Surrogate-model predictions

compound  space group  system  functional  remark  result
c-boron nitride  -  molybdenum-tin pair (Mo(B)–Sn(B))  ML-estimated HSE06  shallow levels aren't counted  transition level above valence band (0/-1) 5.15 eV
fluorite calcium fluoride  -  gallium-tantalum pair (Ga(Ca)–Ta(Ca))  estimated HSE06  shallow levels aren't counted  transition level above valence band (+3/+2) 4.69 eV
diamond cubic silicon  Fd-3m, No. 227  nitrogen-nickel pair (N(i)–Ni(i))  ML-HSE06  -  binding energy (positive if they attract) (N_i(+1) + Ni_i(0) → N_i–Ni_i(+1)) 0.76 eV
zinc-blende aluminum arsenide  F-43m, No. 216  oxygen-vacancy pair (O(As)–v(Al))  surrogate HSE06  -  binding energy (positive if they attract) (O_As(+1) + v_Al(-2) → O_As–v_Al(-1)) 2.07 eV
baddeleyite-type hafnium oxide  -  phosphorus-vacancy pair (P(O)–v(O))  estimated HSE06  -  binding energy (positive if they attract) (Fermi level at the conduction band's bottom) 0.19 eV
wurtzite aluminum nitride  -  germanium-strontium pair (Ge(Al)–Sr(Al))  estimated HSE06  shallow levels aren't counted  transition level above valence band (+1/0) 0.84 eV
bixbyite indium oxide  -  molybdenum-silicon pair (Mo(In)–Si(In))  surrogate HSE06  shallow levels aren't counted  transition level above valence band (+4/+3) 1.52 eV
MgO  Fm-3m  Ag migration by the vacancy mechanism, rock-salt, on Mg's site, paired with a vacancy of Mg, charge -3  ML-estimated r2SCAN  -  migration barrier 2 eV
monoclinic zirconia  P21/c, No. 14  arsenic-germanium pair (As(Zr)–Ge(Zr))  ML-HSE06  shallow levels aren't counted  transition level above valence band (+2/+1) 0.48 eV
cubic BAs  F-43m  Mg on B's site next to interstitial C  ML-HSE06  shallow levels aren't counted  transition level above valence band (+1/-1) 0.76 eV
beta-gallium oxide  -  carbon-potassium pair (C(Ga)–K(i))  ML-predicted HSE06  shallow levels aren't counted  transition level above valence band (+2/0) 3.9 eV
4H-silicon carbide  -  bismuth-copper pair (Bi(Si)–Cu(i))  surrogate HSE06  -  binding energy (positive if they attract) (Bi_Si(+1) + Cu_i(+1) → Bi_Si–Cu_i(+2)) -0.34 eV